KYCu2O4 (space group P4/mmm) | ML-r2SCAN+U | estimated electronic band gap: 0.86 eV
Sc4Fe2SnB4Ru5 (space group P21/m) | ML-DFT-r2SCAN | estimated electronic band gap: 0.00 eV
HfTiAs2 (space group P-6m2) | ML-DFT-r2SCAN | estimated electronic band gap: 0.00 eV
PtBiTe (space group P21/m) | ML-r2SCAN+rVV10 | estimated electronic band gap: 0.00 eV
Nb4O5N3 (space group Cm) | ML-DFT-r2SCAN | estimated electronic band gap: 0.00 eV
Ti5O8 (space group Cm) | ML-r2SCAN+rVV10 | estimated electronic band gap: 0.00 eV
Al2MgSe4 (space group Cmmm) | ML-r2SCAN+rVV10 | estimated electronic band gap: 1.60 eV
B5C36N5 (space group P3m1) | ML-DFT-r2SCAN | estimated electronic band gap: 0.00 eV
In6Fe5 (space group P-3m1) | ML-DFT-r2SCAN | estimated electronic band gap: 0.00 eV
CoPd6Ba12 (space group Im-3) | ML-DFT-r2SCAN | estimated electronic band gap: 0.00 eV
Ca6RhAl2 (space group P-62m) | ML-DFT-r2SCAN | estimated electronic band gap: 0.00 eV
Si9H10ClCuNO3P (space group P-1) | ML-r2SCAN+rVV10 | estimated electronic band gap: 2.55 eV